Neural-network predictions for materials that may not exist:

- NbMoPt4 (Pmmm): ML-r2SCAN ρ(300 K) 14.9 uOhm cm
- GaAl3B5 (P21): ML-r2SCAN ρ(300 K) 10.1 uOhm cm
- Nb3Ga (P42/n): ML-PBEsol ρ(300 K) 128 uOhm cm
- Mn2AuS4 (Fd-3m): ML-PBEsol+SOC ρ(300 K) 104 uOhm cm
- La₃Th₂Mg₄ (No. 47): ML-PBEsol ρ(300 K) 96 uOhm cm
- Sr₉Co₄Si₁₆N₅ (No. 12): ML-PBEsol ρ(300 K) 101 uOhm cm
- Ti₃WIr₄ (No. 139): ML-r2SCAN ρ(300 K) 24.2 uOhm cm
- Cr₃W₃CN (No. 71): ML-PBEsol+SOC ρ(300 K) 42.2 uOhm cm
- HfZrMnW (No. 227): ML-r2SCAN ρ(300 K) 48 uOhm cm
- SrCa₃Rh (No. 6): ML-r2SCAN ρ(300 K) 26.5 uOhm cm
- NaNb₆Se₈ (No. 174): ML-r2SCAN ρ(300 K) 274 uOhm cm
- CuCo₂P₂ (No. 139): ML-PBEsol ρ(300 K) 16.1 uOhm cm